* a-Si–Mg–Sc–La–O (13.5 at.% Si, 12.7 at.% Mg, 9.6 at.% Sc, 4 at.% La and 60.2 at.% O): ML-DFT (r2SCAN) (remark: a learned potential made the glass) formation energy E<sub>f</sub> -3.22 eV per atom